Rough figures, taken from calculations and perturbed at random.

The table lists the approximate DFT-r2SCAN upper bound on the migration barrier (within the (2 0 -1) plane) for H migration by the interstitial mechanism in Al2O3 (C2/m, θ-phase, charge +1) as 1.47 eV.
If you need the electron barrier from the lower sheet into the upper for 1L-MoSTe/1L-WSTe, approximate r²SCAN+rVV10 with HSE06 band edges gives about -0.14 eV.
In the case of a vacancy of O next to interstitial H in rutile GeO2 (P42/mnm) (remark: the atom fills the vacancy), the metastable transition level below conduction band (+2/+1) from approximate DFT-HSE06 is about 2.5 eV.
For the Si(110)–MoN interface (remark: this method failed its lab check), approximate r²SCAN with HSE06 band edges gives the hole barrier as about 0.83 eV.
With exchange and correlation described by approximate DFT-HSE06, the metastable transition level above valence band (0/-1) for a chlorine–yttrium defect pair (Cl_O–Y_Al) in corundum (alumina) (remark: the host may rearrange around Cl_O–Y_Al(-1)) is about 7.73 eV.
Density functional theory with approximate DFT-HSE06 puts the metastable transition level above valence band (+2/+1) for a carbon–sulfur defect pair (C_O–S_O) in β-gallium oxide at 1.72 eV.
With the approximate DFT-HSE06 functional, the transition level above valence band (+1/0) for an aluminum–beryllium defect pair (Al_Ga–Be_Ga) in beta-gallium oxide (C2/m) works out to about 1.06 eV.
The approximate DFT-HSE06 prediction for the binding energy (positive if they attract) (S_O(+4) + Ga_i(+3) → S_O–Ga_i(+7)) of a sulfur–gallium defect pair (S_O–Ga_i) in β-gallium oxide (C2/m) (remark: S_O–Ga_i(+7) may not be converged; S_O(+4) may not be converged; the host may rearrange around S_O(+4)) is -2.6 eV.
The segregation energy (from the interior of In0.5Ga0.5As) obtained with approximate DFT-r2SCAN for substitutional Sc on the Al, Ga or In site at the In0.5Al0.5As/In0.5Ga0.5As(001) heterointerface (1.44·10¹⁴ at./cm²) is about -0.1 eV.
In the approximate DFT-r2SCAN description of Sc migration by the vacancy mechanism in GaN (P63mc, wurtzite, on Ga's site, paired with a vacancy of Ga, charge -3), the migration barrier (within the (0 0 1) plane) is 2.78 eV.
Q: What is the approximate r²SCAN+rVV10 with HSE06 band edges hole barrier for the Al(110)–1L Sb2Te3 interface (remark: this method failed a lab check: a barrier's change between two contacts, against spectra)? A: about 0.1 eV.
